Surrogate-model predictions

Task: estimate the surrogate HSE06 result for a B atom occupying a Ge site next to P in place of one Si atom in zinc-blende SiGe (an ordered alloy).
Answer: energy released by the reaction B_Ge(-1) + P_Si(+1) → B_Ge–P_Si(0) 0.23 eV

Task: estimate the ML-estimated HSE06 result for an extra Co atom between lattice sites paired with the Mg_W substitutional defect at nearest-neighbour distance in bulk 2H-WSe2.
Answer: binding energy for all-neutral constituents 1.86 eV

Task: estimate the estimated HSE06 result for rhenium in place of one zirconium atom paired with a V_Zr vacancy in monoclinic ZrO2.
Answer: association energy for Re_Zr(0) + v_Zr(-4) → Re_Zr–v_Zr(-4) 0.32 eV

Q: What does estimated HSE06 give for the Be_Si substitutional defect in the first coordination shell of the O_i defect in β-Si3N4 (P63/m) (remark: shallow levels aren't counted)?
A: The location of ε(+1/0) above the valence band edge is 0.21 eV.

Q: What does surrogate HSE06 give for a tellurium substitutional complexed with a vanadium interstitial defect in silicon (remark: shallow levels aren't counted)?
A: The transition level above valence band (+1/0) is 1.05 eV.

Q: What does estimated HSE06 give for Na at an interstitial site next to a vacancy left by a missing W atom in bulk 2H-WS2?
A: The binding energy of the pair in charge state 0 is 0.85 eV.

Task: estimate the estimated HSE06 result for the As_C-Bi_C complex in 4H-SiC (P63mc).
Answer: fixed-charge binding energy for As_C(+1) + Bi_C(+1) → As_C–Bi_C(+2) -0.56 eV

Task: estimate the ML-predicted HSE06 result for the 1NN complex of the Ni_i defect with As on the Y sublattice in C-type Y2O3.
Answer: Fermi-level-dependent binding energy at mid-gap 1.06 eV

Task: estimate the estimated HSE06 result for Si at a site normally held by N and a single C atom replacing N side by side in wurtzite GaN.
Answer: energy lowering upon pairing, C_N(+1) + Si_N(+3) → C_N–Si_N(+4) 2.93 eV

Q: What does estimated HSE06 give for the 1NN complex of the Sn_B substitutional defect with Re on the B sublattice in bulk hexagonal BN?
A: The neutral complex dissociation energy is 1.73 eV.

Task: estimate the ML-estimated HSE06 result for the Sc_Ga-V_Sb pair in zinc-blende GaSb.
Answer: neutral binding energy 0.62 eV

Q: What does ML-estimated HSE06 give for Re on the Zr sublattice adjacent to one Ti atom in place of a host Zr atom in HfZrO4 (Pc) (an ordered alloy)?
A: The binding energy for Re_Zr(-2) + Ti_Zr(-1) → Re_Zr–Ti_Zr(-3) is -0.04 eV.